Calculated results with some random noise added

| crystal | system | theory | complex binding energy, B_Be(+1) + v_Be(-1) → B_Be–v_Be(0) [eV] |
|---|---|---|---|
| α-BeO | B-on-Be substitution adjacent to the Be monovacancy | approximate HSE06 | 1.02 |